{"compound": "La2O3", "space_group": "C2/m", "system": "La vacancy, in the growth that favours it most", "method": "ML-r²SCAN with HSE06 band edges", "remark": "further charges may be stable", "formation energy (EF = Eg/2) [eV]": 0.69}
{"compound": "a-S22Sb12Se66", "method": "ML-r²SCAN+rVV10", "remark": "a learned potential made the glass", "elastic modulus [GPa]": 12.9}
{"compound": "a-Al0.4Sr0.37Si0.16La0.07O1.395", "method": "ML-r2SCAN", "remark": "a learned potential made the glass", "form. energy [eV per atom]": -3.23}
{"compound": "ZnZrMgHfTe6", "space_group": "No. 14", "method": "ML-r²SCAN+rVV10", "predicted band gap [eV]": 0.31}
{"compound": "L-Ta3LiO8", "system": "substitutional W on the Ta site (W(Ta))", "method": "an ML model of the study of a defect (r²SCAN, against HSE06's band edges, with one trapped carrier's self-interaction removed)", "remark": "further charges may be stable", "E_form (mid-gap Fermi level, growth conditions favoring the defect) [eV]": -0.59}
{"compound": "C2/m Y2Si2O7(110) on Pm-3m SrTiO3(100)", "method": "ML-r²SCAN+rVV10 with HSE06 band edges", "ΔEv (Y2Si2O7 relative to SrTiO3) [eV]": -0.82}
{"compound": "CdCs2GeSe4", "space_group": "No. 15", "system": "(1 1 -1) face", "method": "ML-r²SCAN+rVV10", "E_surf [J/m2]": 0.28}
{"compound": "Zn2Ge2As3P", "space_group": "No. 5", "system": "substitutional Li on the Zn site (Li(Zn)), in the growth that favours it most", "method": "ML-r²SCAN with HSE06 band edges", "remark": "further charges may be stable", "formation energy (EF = Eg/2) [eV]": 0.23}
{"compound": "Pr5C2Br9", "space_group": "No. 131", "method": "ML-r²SCAN+rVV10", "hole effective mass mh* [m_e]": 5.3}
{"compound": "Pd2Ba3As3", "space_group": "No. 63", "method": "ML-r²SCAN+rVV10", "shear modulus G [GPa]": 27.3}
{"compound": "ScSbSe3", "space_group": "No. 11", "system": "at 300 K", "method": "ML-r²SCAN+rVV10", "lattice thermal conductivity without isotope scattering [W m-1 K-1]": 3.9}
{"compound": "Zn2MgLa3Cl5F10", "space_group": "No. 4", "method": "ML-r²SCAN+rVV10", "hole effective mass mh* [m_e]": 4.4}